amorphous Ga38Y13Se25S24 / ML-r2SCAN with HSE06's shift (remark: a learned potential made the glass; this method failed a lab check) / predicted Tauc gap 2.1 eV
Mg3W2O9 (P21/m) / ML-HSE06 / high-frequency dielectric constant 2.7
PdGa on GaN(000-1) / ML-r2SCAN / γ_int 1.6 J/m2
amorphous Si34Te37Se29 / ML-r2SCAN+rVV10 (remark: a learned potential made the glass) / formation energy E_f -0.2 eV/atom
titanite-type CaAlTaO5, W(Ta) / ML-r2SCAN with HSE06 band edges (remark: further charges may be stable) / (0/−) thermodynamic transition level above the valence band edge 4.6 eV
La2Au4Sn3Pb (P-4m2) / ML-r2SCAN / formation energy per atom -0.6 eV/atom
Ba2ScHfS6 (Fm-3m), (110) slab / ML-r2SCAN+rVV10 / electron work function 5.7 eV
Pnma YF3(101) on F-43m BAs(100) / ML-r2SCAN+rVV10 with HSE06 band edges / barrier height for holes going from YF3 to BAs -6.3 eV
Ba9Ag2Zn4O14 (C2/m) / ML-r2SCAN / r2SCAN-calculated ε_inf 4.2
tetragonal Ti5Se4(110) contact on trigonal MgI2(0001) / ML-r2SCAN+rVV10 with HSE06 band edges (remark: this method failed a lab check) / n-type barrier height 0.8 eV
chalcopyrite MgGeAs2, Li(Mg), in the growth that favours it most / ML-r2SCAN with HSE06 band edges (remark: further charges may be stable) / formation energy ΔEf with the Fermi level at the center of the bandgap 0.4 eV
ZrSiO4(100) (zircon type) covered by AgMg(110) / ML-r2SCAN+rVV10 with HSE06 band edges / n-type barrier height 1.4 eV
C10H10BaO8S2 (C2/c) / ML-r2SCAN+rVV10 / predicted electronic band gap 3.5 eV
a-Li14Si77Te9 / ML-r2SCAN+rVV10 (remark: a learned potential made the glass) / modulus of elasticity 74 GPa
Tl2AlF5 (Cmcm) / ML-r2SCAN / rigidity modulus 11 GPa
Sr2Sn3O8 (C2/m), at 300 K / ML-r2SCAN / κL (isotopically pure) 9 W m-1 K-1